-- ML-estimated melting point of Mg₂V₁.₉₁As₀.₀₉O₇ is 1487 K

If I recall correctly, Cs₂GeSe₃ has an ML-estimated fusion temperature of 898 K.